# Approximate values from a learned model (not calculations)

[ML-r²SCAN with HSE06 band edges] RuGa contact on In2AsP(001) (remark: this method failed a lab check): n-type SBH = 0.01 eV
[ML-r²SCAN with HSE06 band edges] LaRh3 on InP(001) (remark: this method failed a lab check): n-type SBH = 0.18 eV
[ML-r²SCAN with HSE06 band edges] YGa2 contact on GaAs(110) (remark: this method failed a lab check): n-type SBH = 0.50 eV
[ML-r²SCAN with HSE06 band edges] AuGa2 on Si(001), with segregated Li (remark: this method failed a lab check): n-type SBH = 0.51 eV
[ML-r²SCAN with HSE06 band edges] Y3Au2 contact on Si(111) (remark: this method failed a lab check): n-type SBH = 0.27 eV
[ML-r²SCAN with HSE06 band edges] Ir2P on BeTe(110) (remark: this method failed a lab check): n-type SBH = 1.74 eV
[ML-r²SCAN with HSE06 band edges] PdSn4 contact on AlGaN2(10-10) (remark: this method failed a lab check): n-type SBH = 1.90 eV
[ML-r²SCAN with HSE06 band edges] BaSi6 contact on Si(110), with Mg segregation (remark: this method failed a lab check): n-type SBH = 0.58 eV
[ML-r²SCAN with HSE06 band edges] PdTe on InAlAs2(001) (remark: this method failed a lab check): n-type SBH = 0.76 eV
[ML-r²SCAN with HSE06 band edges] Ti2Cu3 contact on InAlP2(110) (remark: this method failed a lab check): n-type SBH = 0.93 eV
[ML-r²SCAN with HSE06 band edges] PdBi2 on c-BN(001) (remark: this method failed a lab check): n-type SBH = 2.94 eV
[ML-r²SCAN with HSE06 band edges] La2Ni3 on 6H-SiC(000-1) (remark: this method failed a lab check): n-type SBH = 1.29 eV
[ML-r²SCAN with HSE06 band edges] ScSb on c-BN(110) (remark: this method failed a lab check): n-type SBH = 2.76 eV
[ML-r²SCAN with HSE06 band edges] AuPb2 contact on Si(111) (remark: this method failed a lab check): n-type SBH = 0.73 eV
[ML-r²SCAN with HSE06 band edges] YGe on AlSb(001) (remark: this method failed a lab check): n-type SBH = 0.70 eV
[ML-r²SCAN with HSE06 band edges] NiSi2 contact on SiGe(110) (remark: this method failed a lab check): n-type SBH = 0.66 eV
[ML-r²SCAN with HSE06 band edges] Cu contact on β-Ga2O3(010) (remark: this method failed a lab check): n-type SBH = 1.22 eV
[ML-r²SCAN with HSE06 band edges] YSn3 contact on GaN(10-10) (remark: this method failed a lab check): n-type SBH = 0.83 eV
[ML-r²SCAN with HSE06 band edges] ScPt on AlGaN2(0001) (remark: this method failed a lab check): n-type SBH = 1.67 eV
[ML-r²SCAN with HSE06 band edges] VGe2 contact on ZnO(10-10) (remark: this method failed a lab check): n-type SBH = -0.16 eV
[ML-r²SCAN with HSE06 band edges] MgCu2 contact on AlN(000-1) (remark: this method failed a lab check): n-type SBH = 2.35 eV
[ML-r²SCAN with HSE06 band edges] Ru2Si on GaAs(001) (remark: this method failed a lab check): n-type SBH = 0.67 eV
[ML-r²SCAN with HSE06 band edges] Mg2Cu contact on CdSe(0001) (remark: this method failed a lab check): n-type SBH = -0.44 eV
[ML-r²SCAN with HSE06 band edges] TiRu on 3C-SiC(001) (remark: this method failed a lab check): n-type SBH = 0.44 eV